Compound & Space group & Case & Functional & Remark & Result \\
\hline
GaAlTeS & P3m1 & S on Te's site, in the growth that favours it most & ML-r2SCAN+rVV10 with HSE06 band edges & further charges may be stable & energy of defect formation with the Fermi level at the gap centre 0.0 eV \\
Be2TeSe & Pna21 & interstitial H & an ML model of the study of a defect (r2SCAN, against HSE06's band edges) & further charges may be stable & mid-gap defect formation energy in the most favourable chemical-potential limit 1.8 eV \\
GaTe & P63/mmc & N atom occupying a Te lattice site, in the growth limit that most favours this defect & ML-r2SCAN+rVV10 with HSE06 band edges & further charges may be stable & energy of defect formation with the Fermi level at the gap centre 1.8 eV \\
La2Hf2O7 & Fd-3m & F on O's site & an ML model of the study of a defect (r2SCAN, against HSE06's band edges) & further charges may be stable & mid-gap defect formation energy in the most favourable chemical-potential limit -1.2 eV \\